Machine-learning estimates, not calculations

Crystal  Functional  Remark  Result
K (110) covered by Mn$_{2}$Au (110)  ML-r2SCAN+rVV10  -  work per unit area to separate the interface into two free surfaces 0.88 J/m2
AgAlSe$_{2}$ (101) covered by YNiSb (110)  ML-r2SCAN+rVV10  -  work per unit area to separate the interface into two free surfaces 1.54 J/m2
MgS (100) covered by SrTa$_{2}$O$_{6}$ (100)  ML-r2SCAN+rVV10  -  work per unit area to separate the interface into two free surfaces 0.84 J/m2
Pnma YF3(111) on Cmce P(010)  ML-r2SCAN+rVV10  -  work per unit area to separate the interface into two free surfaces 0.29 J/m2
P63/mmc RhTe(10-10) on P6/mmm VB2(10-11)  ML-r2SCAN+rVV10  -  work per unit area to separate the interface into two free surfaces 1.57 J/m2
P213 RuSi(100) on P-3m1 La2O3(0001)  ML-r2SCAN+rVV10  -  work per unit area to separate the interface into two free surfaces 1.45 J/m2
Nb$_{3}$Se$_{4}$ (10-10) covered by LaH$_{2}$ (110)  ML-r2SCAN+rVV10  -  work per unit area to separate the interface into two free surfaces 1.3 J/m2
Cu$_{2}$CdSiTe$_{4}$ (001) covered by NbC (100)  ML-r2SCAN+rVV10  this method failed a lab check: work of separation  work per unit area to separate the interface into two free surfaces 1.01 J/m2
FeNi$_{3}$ (110) covered by NbGa$_{3}$ (112)  ML-r2SCAN+rVV10  -  work per unit area to separate the interface into two free surfaces 4.09 J/m2
GaAs (110) covered by Mg$_{2}$Ge (110)  ML-r2SCAN+rVV10  -  work per unit area to separate the interface into two free surfaces 0.99 J/m2
Ba$_{2}$In$_{2}$O$_{5}$ (100) covered by MgRh$_{2}$O$_{4}$ (100)  ML-r2SCAN+rVV10  -  work per unit area to separate the interface into two free surfaces 3.78 J/m2
Si (100) covered by TbMg (111)  ML-r2SCAN+rVV10  this method failed a lab check: work of separation  work per unit area to separate the interface into two free surfaces 2.79 J/m2
Pt$_{2}$Si$_{3}$ (10-10) covered by Co$_{2}$MnSn (100)  ML-r2SCAN+rVV10  -  work per unit area to separate the interface into two free surfaces 3.57 J/m2
CaPdF$_{6}$ (01-12) covered by SnSb$_{2}$Te$_{4}$ (0001)  ML-r2SCAN+rVV10  -  work per unit area to separate the interface into two free surfaces 0.38 J/m2
Ti$_{3}$Al (10-10) covered by Re (10-10)  ML-r2SCAN+rVV10  -  work per unit area to separate the interface into two free surfaces 6 J/m2
P42/mnm IrO2(101) on I4/mmm TaNi2(001)  ML-r2SCAN+rVV10  -  work per unit area to separate the interface into two free surfaces 3.5 J/m2
Im-3m Na(110) on Fm-3m Ir2P(111)  ML-r2SCAN+rVV10  -  work per unit area to separate the interface into two free surfaces 1.83 J/m2
P-4m2 InGaSb2(100) [zincblende (110)] on P-3m1 MgCl2(0001)  ML-r2SCAN+rVV10  -  work per unit area to separate the interface into two free surfaces 0.16 J/m2
Zr$_{3}$GeO$_{8}$ (001) covered by ErSb (100)  ML-r2SCAN+rVV10  this method failed a lab check: work of separation  work per unit area to separate the interface into two free surfaces 1.09 J/m2
V$_{3}$Sb (100) covered by Ti$_{2}$Se (100)  ML-r2SCAN+rVV10  -  work per unit area to separate the interface into two free surfaces 3.24 J/m2
RbTbSe$_{2}$ (0001) covered by In$_{2}$Ge$_{2}$O$_{7}$ (010)  ML-r2SCAN+rVV10  -  work per unit area to separate the interface into two free surfaces 0.59 J/m2
Rh (111)/Zr-terminated SrZrO$_{3}$ (101) (orthorhombic perovskite type)  ML-r2SCAN+rVV10  this method failed a lab check: a work of adhesion's change between two substrates  reversible work per unit area to separate the interface into two free surfaces 1.61 J/m2
MgB$_{9}$N (0001) covered by TiSe$_{2}$ (0001)  ML-r2SCAN+rVV10  this method failed a lab check: work of separation  work per unit area to separate the interface into two free surfaces 0.84 J/m2
Ni$_{2}$Ge (100) covered by PtSi (100)  ML-r2SCAN+rVV10  -  work per unit area to separate the interface into two free surfaces 2.72 J/m2